Rough figures, taken from calculations and perturbed at random.

Checked the approximate HSE06 transition level above valence band (-3/-4) for the Ta$_{\mathrm{Hf}}$-Va$_{\mathrm{Zr}}$ complex in HZO (Pc, #7, chemically ordered alloy) (remark: Ta_Hf–v_Zr can rearrange into a lower defect) and got about 4.78 eV.
The approximate r²SCAN data give the segregation energy per defect for a Σ5(310) Cu GB with C_i at site 3 as -0.7 eV.
For the activation energy of diffusion for diffusion of nickel-site germanium via nickel vacancies in nickel, the approximate r²SCAN value is about 2.24 eV.
Q: What is the approximate HSE06 binding energy (positive if they attract) (between neutral defects) for the S$_{\mathrm{P}}$-Si$_{\mathrm{In}}$ complex in indium phosphide? A: -0.90 eV.
The approximate r2SCAN+rVV10 with HSE06 band edges number for the hole barrier from the lower sheet into the upper of monolayer Bi$_2$Te$_3$ stacked on monolayer GeI$_2$ (remark: this method failed a lab check: barrier for holes) is -1.1 eV.
Density functional theory with approximate HSE06 puts the metastable transition level below conduction band (+1/0) for F on O's site next to P on Si's site in alpha-quartz SiO2 (P3221) at 4.8 eV.
System: the P-on-Si defect in atomic layer 5 (site 8, next to 4 Si atoms) of the Si/amorphous Ti$_{0.50}$Si$_{0.50}$ junction, wide sample 1; functional: approximate HSE06 with spin–orbit coupling (Ansatz); shift of the electron barrier: about -0.36 eV.
The approximate r²SCAN number for the energy relative to the main interface site (in place of Ge, in the interior of Si0.5Ge0.5) of S substituting for Ge or Si at the interface between Si$_{0.5}$Ge$_{0.5}$ and the Ge(001) substrate (1.55 × 10¹⁴ atoms per square centimeter) (remark: the alloy is an ordered stand-in) is -0.05 eV.
When diffusion of interstitial vanadium in strontium titanate (I4/mcm, #140, tetragonal, +5 charge state) is treated with approximate HSE06, the migration barrier (in all three dimensions) is 1.89 eV.
Q: What is the approximate r²SCAN transition level above valence band (0/-1) for a vacancy of Ge next to a vacancy of Si in zinc-blende SiGe (F-43m, an ordered alloy) (remark: v_Ge–v_Si(0) can rearrange into a lower defect; v_Ge–v_Si can rearrange into a lower defect)? A: about 0.31 eV.
Our approximate HSE06 estimate of the transition level below conduction band (-1/-2) for the In$_{\mathrm{Hf}}$-Sc$_{\mathrm{Hf}}$ complex in m-hafnium oxide is about 4.79 eV.
